Estimates, from a fitted model

For each compound: ML-estimated fundamental band gap [electron-volts]; ML-estimated dielectric constant
BeTl₂FeSnS₅: 1.5 16.4
Cs₆GaSiAgO₇: 3.1 9.5
SrLi4(GaO3)2: 5.3 9.4
Fe2S8Re3: 0.78 18.2
BaYbAgS₃ (Pnma, no. 62): 2.1 15.0
PbBaCO₃: 3.3 15.9
EuTc2Se5: 0.72 16.9
Zn₀.₅₀₇Co₁.₁₈₃Cu₁.₂₈As₂O₈: 2.6 8.5